# Properties predicted by machine learning

With ML-r²SCAN+U, we obtain for VTe3As2P3 (P2/m) a K$_{0}$ of 26.5 GPa.